Estimated by a model fitted to DFT

We ran surrogate r²SCAN+rVV10 on CoAl(110) in contact with β-YF3-type YF<sub>3</sub>(001) (remark: this method failed a lab check: a work of adhesion's change between two substrates) and found that its interface separation energy is 0.67 J m-2.
We ran surrogate r²SCAN+rVV10 on MgB<sub>9</sub>N(0001) with a CdTe(111)A overlayer and found that its work of separation per unit area is 0.8 J m-2.
We ran surrogate r²SCAN+rVV10 on SrF<sub>2</sub>(111) with a TaAs(001) overlayer (remark: this method failed a lab check: work of separation) and found that its work of separation per unit area is 0.38 J m-2.
We ran surrogate r²SCAN+rVV10 on Sr<sub>2</sub>NBr(10-11) with a Cu(111) overlayer (remark: this method failed a lab check: work of separation) and found that its work of separation per unit area is 0.74 J m-2.
We ran surrogate r²SCAN+rVV10 on P63/mmc Zr(0001) on P-3m1 MgAl2C2(10-11) (remark: this method failed a lab check: work of separation) and found that its work of separation per unit area is 2.42 J m-2.
When LaOF(101) with a Mg<sub>3</sub>Sb<sub>2</sub>(0001) overlayer is calculated with surrogate r²SCAN+rVV10, the work of separation per unit area is 1.01 J m-2.
When P63/mmc Ti(10-10) on Pnma TiB(210) is calculated with surrogate r²SCAN+rVV10, the work of separation per unit area is 4.42 J m-2.
When Pr<sub>2</sub>O<sub>2</sub>Te(103) with a NbO(110) overlayer is calculated with surrogate r²SCAN+rVV10 (remark: this method failed a lab check: work of separation), the work of separation per unit area is 1.36 J m-2.
When PtTe<sub>2</sub>(0001) with a Pb(110) overlayer is calculated with surrogate r²SCAN+rVV10, the work of separation per unit area is 0.63 J m-2.
When KSmS<sub>2</sub>(0001) with a cubic BN(110) overlayer is calculated with surrogate r²SCAN+rVV10, the work of separation per unit area is 0.33 J m-2.
We ran surrogate r²SCAN+rVV10 on Im-3m Cr(100) on Pm-3m RuAl(111) and found that its work of separation per unit area is 4.93 J m-2.
We ran surrogate r²SCAN+rVV10 on cubic CdS(110) with a TaB<sub>2</sub>(10-12) overlayer (remark: this method failed a lab check: work of separation) and found that its work of separation per unit area is 1.87 J m-2.